Estimated by a model fitted to DFT

Within ML-HSE06, a K_i interstitial beside In in place of one Zr atom in monoclinic ZrO2 [P21/c] (remark: shallow levels aren't counted) is found to have a thermodynamic +1/0 level above the valence band of 0.4 eV.